Estimates, from a fitted model

For each compound: ML-estimated lattice part of the thermal conductivity [W/(m K)]; ML-estimated Debye temperature [kelvin]
Ca0.98Fe3.8Os0.2Sb12.08: 1.53 291
Ba3(PtSb2)2: 1.26 191
LaSn0.9Zn0.1Rh: 1.83 239
Cu3SnP7: 3.94 387
Ce0.91Fe4Bi0.25Sb11.72: 1.42 296
GeSI: 1.47 149
NbCoAu (F-43m, cubic): 7.1 314
CuIn0.32Al0.68Te2: 3.98 215